ML-r2SCAN+rVV10 predicts that InNaTe2 (R-3m) has a r2SCAN-BTE orientationally averaged lattice thermal conductivity at 300 K in the isotopically pure limit of 1.34 W m⁻¹ K⁻¹. ML-r2SCAN+rVV10 gives a Ta2Ba7(10-13) slab (P-3m1) a WF of 2.45 eV. ML-r2SCAN meta-GGA gives Co-Si-Nb-B glass (27 at.% Si, 9 at.% Nb and 9 at.% B, balance Co) (remark: a learned potential made the glass) a ΔE_f of -0.20 eV per atom. ML-r2SCAN meta-GGA gives PbBe2O4 (Pbam) (T/K = 300) a lattice thermal conductivity κ_l in the absence of isotopic disorder of 8.6 W m⁻¹ K⁻¹. ML-r2SCAN meta-GGA predicts that Fe-B-Ti-Si glass (10 at.% B, 5 at.% Ti and 3 at.% Si, balance Fe) (remark: a learned potential made the glass; the modulus is about 15% above a fully relaxed glass's) has an elastic modulus of 151 GPa. ML-r2SCAN meta-GGA predicts that a Zn4Mg4TeS7(114) slab (P-4m2) has a specific surface energy of 0.55 J/m^2. ML-HSE06 hybrid DFT gives a H interstitial defect in OPt (F-43m) (remark: further charges may be stable) an acceptor level (0/−) above E_v of 1.15 eV. ML-r2SCAN meta-GGA gives a solid solution of bismuth in titanium at a temperature of 700 K a free energy of solute segregation to grain boundaries of -0.38 eV. ML-r2SCAN+rVV10 gives C21H48N3NaZn (P1) a formation enthalpy of -0.14 eV per atom. ML-r2SCAN+U predicts that Mo5Fe4O17 (P-1) has a bulk elastic modulus of 163 GPa. ML-r2SCAN meta-GGA predicts that PtRh6Cr5 (F-43m) has an electrical resistivity at 300 K of 39.5 μΩ-cm. ML-HSE06 hybrid DFT gives Sc3SeTe3 (I4132) an estimated bandgap of 0.00 eV. ML-HSE06 hybrid DFT gives CdLaGeH (P4/nmm) a formation enthalpy of -0.63 eV per atom. ML-r2SCAN+rVV10 with HSE06 band edges gives Im-3m Fe(100) on Cmce LaOS(201) (remark: this method failed a lab check) an electron injection barrier of 1.26 eV. ML-r2SCAN+rVV10 predicts that P-3m1 Sc2C(0001) on P-3m1 Ge2Sb2S5(0001) (remark: this method failed a lab check) has a work of separation (WoS) of 2.92 J/m^2. an ML model of a dielectric-dependent hybrid+SOC predicts that a β-(InxGa1−x)2O3 (x = 0.125)/β-(AlxIn1−x)2O3 (x = 0.75) heterostructure on a (010) β-In0.25Ga1.75O3 substrate (remark: this method failed a lab check) has a CBM of β-Al1.5In0.5O3 relative to β-In0.25Ga1.75O3 of 1.04 eV.